film of P2/c ScNbO4(110) on I-42d CuGaSe2(101)
functional: ML-r²SCAN+rVV10 with HSE06 band edges
VBO (ScNbO4 relative to CuGaSe2): -3.34 eV